Cu3PSe4 [I-42m], (100) slab by ML-r2SCAN meta-GGA -> energy of adsorption of NH3 (r²SCAN meta-GGA) -0.93 eV
Sr3Sb2O [P1], (110) surface by ML-r2SCAN meta-GGA -> energy of adsorption of OOH (r²SCAN meta-GGA) 1.97 eV
Mo2S3 [P21/m], (001) surface by ML-RPBE -> DFT (RPBE) adsorption energy for O* 0.68 eV
SrTiN2 [P4/nmm], (001) slab by ML-RPBE -> DFT (RPBE) adsorption energy for N* 1.32 eV